# Output of a DFT surrogate for known or invented materials (not simulated directly)

Re3Te5 in R-3m by ML-r²SCAN+rVV10 -> formation energy 0.0 eV per atom
manganese aluminum in P4/mmm by ML-DFT (r2SCAN) -> formation energy -0.3 eV per atom
Sr2IrPdN in P4/mmm by ML-DFT (r2SCAN) -> formation energy -0.6 eV per atom
Ge5MnSb3 in P63/mcm by ML-DFT (r2SCAN) -> formation energy 0.1 eV per atom
Al2Sn4Ge3Se4S8 in I-4m2 by ML-r²SCAN+rVV10 -> formation energy -0.6 eV per atom
Ta2Ti5AlB2 in P4/mbm by ML-DFT (r2SCAN) -> formation energy -0.4 eV per atom
β-cadmium metaphosphate by ML-hybrid DFT (HSE06) -> formation energy -2.1 eV per atom
Hf2Zr2TiC4S in C2/m by ML-DFT (r2SCAN) -> formation energy -1.2 eV per atom
DyPd4Si2 in Pnnm by ML-DFT (r2SCAN) -> formation energy -0.9 eV per atom
CuZn2BiS5 in P1 by ML-r²SCAN+rVV10 -> formation energy -0.5 eV per atom
KBaPrWO6 in F-43m by ML-DFT (r2SCAN) -> formation energy -2.9 eV per atom
Rb5Cu12Sb5Ir8 in Fmmm by ML-DFT (r2SCAN) -> formation energy -0.1 eV per atom